Machine-learning estimates for possibly hypothetical materials

* Cu(111) [Fm-3m]/CuBSe2(103) [I-42d] interface: ML-r2SCAN+rVV10 (remark: this method failed a lab check) work of separation 1.5 J/m²